Machine-learning estimates, not calculations

Task: estimate the surrogate HSE06 result for Hf-site Lu next to Hf-site Lu (Lu_{Hf}–Lu_{Hf}) in ferroelectric orthorhombic HfO₂.
Answer: binding energy of the complex (> 0 is attractive) for Lu_{Hf}⁰ + Lu_{Hf}¹⁺ ⇌ (Lu_{Hf}-Lu_{Hf})¹⁺ 0.75 eV

Task: estimate the ML-estimated HSE06 result for Ti on Al's site next to interstitial Cr in wurtzite AlN (P63mc) (remark: shallow levels aren't counted).
Answer: (2+/1+) defect level above the top of the valence band 2.46 eV

Task: estimate the ML-predicted HSE06 result for Ca on Al's site next to In on Al's site in alpha-Al2O3 (R-3c).
Answer: binding energy of the complex (> 0 is attractive) for EF at midgap 0.05 eV

Task: estimate the ML-estimated HSE06 result for Si-site vanadium next to Si-site Sb in 4H-SiC.
Answer: binding energy of the complex (> 0 is attractive) for Sb_{Si}¹⁺ + vanadium_{Si}¹⁺ ⇌ (Sb_{Si}-vanadium_{Si})²⁺ -0.33 eV

Q: What does estimated HSE06 give for interstitial N next to the Ga vacancy (Nᵢ–V_{Ga}) in gallium nitride (GaN)?
A: The binding energy of the complex (> 0 is attractive) for EF at the CBM is 1.62 eV.

Q: What does estimated HSE06 give for an interstitial Cu atom next to Zr-site Ga (Cuᵢ–Ga_{Zr}) in monoclinic ZrO₂?
A: The binding energy of the complex (> 0 is attractive) for Ga_{Zr}¹⁻ + Cuᵢ²⁺ ⇌ (Ga_{Zr}-Cuᵢ)¹⁺ is 1.17 eV.

Task: estimate the surrogate HSE06 result for an interstitial Be atom next to B-site Hf (Beᵢ–Hf_{B}) in cubic BN.
Answer: binding energy of the complex (> 0 is attractive) for EF at the VBM -0.84 eV

Task: estimate the surrogate HSE06 result for Si-site Y next to Si-site Mg (Y_{Si}–Mg_{Si}) in low quartz (SiO₂).
Answer: binding energy of the complex (> 0 is attractive) for EF at midgap -0.29 eV

Task: estimate the ML-estimated HSE06 result for S-site O next to W-site B (O_{S}–B_{W}) in tungstenite (WS₂) (P6₃/mmc).
Answer: binding energy of the complex (> 0 is attractive) for B_{W}¹⁻ + O_{S}⁰ ⇌ (B_{W}-O_{S})¹⁻ 0.11 eV

Task: estimate the ML-r2SCAN result for Re migration by the interstitial mechanism in La2O3 (P-3m1) (hexagonal, charge 0).
Answer: migration barrier 1.34 eV

Task: estimate the surrogate HSE06 result for Ge on Si's site next to interstitial Mn in diamond cubic Si (Fd-3m) (remark: shallow levels aren't counted).
Answer: (2+/1+) defect level above the top of the valence band 0.34 eV

Task: estimate the surrogate HSE06 result for In-site Sn next to Ga-site P (Sn_{In}–P_{Ga}) in indium gallium zinc oxide (InGaZnO₄) (P2/m) (ordered arrangement of the alloy atoms).
Answer: binding energy of the complex (> 0 is attractive) for EF at the CBM 0.01 eV

Task: estimate the ML-HSE06 result for an interstitial Fe atom next to Sn-site In (Feᵢ–In_{Sn}) in α-SnO.
Answer: binding energy of the complex (> 0 is attractive) for EF at the VBM 0.69 eV

Q: What does ML-predicted HSE06 give for B on In's site next to interstitial Cl in zinc-blende InP (F-43m)?
A: The binding energy of the complex (> 0 is attractive) for B_{In}⁰ + Clᵢ⁰ ⇌ (B_{In}-Clᵢ)⁰ is 0.55 eV.

Task: estimate the ML-predicted HSE06 result for F on As's site next to interstitial H in zinc-blende AlAs (F-43m).
Answer: binding energy of the complex (> 0 is attractive) for F_{As}⁰ + Hᵢ¹⁻ ⇌ (F_{As}-Hᵢ)¹⁻ 1.18 eV

Q: What does surrogate HSE06 give for an interstitial Cr atom next to a substitutional O dopant (Crᵢ–O_{C}) in cubic diamond (C) (remark: shallow levels aren't counted)?
A: The (0/1-) defect level below the bottom of the conduction band is 1.32 eV.